Estimated by a model fitted to DFT

Compound, Method, Remark, Ideal work of separation [J/m2]
PdCoO2(0001) [R-3m]/ZnAs2(100) [P21/c], ML-predicted r2SCAN+rVV10, this method failed a lab check: work of separation, 2.6
Sc-terminated aluminium diboride-type ScB2(11−21)–TiAl(101) interface, ML-predicted r2SCAN+rVV10, "this method has passed no lab check, and failed one on pairs that react", 2.2
Fe4N(100) [Pm-3m]/AcOBr(001) [P4/nmm], ML-predicted r2SCAN+rVV10, this method failed a lab check: work of separation, 0.5
MoP(10-10) [P-6m2]/Ni3C(10-14) [R-3c], ML-predicted r2SCAN+rVV10, -, 4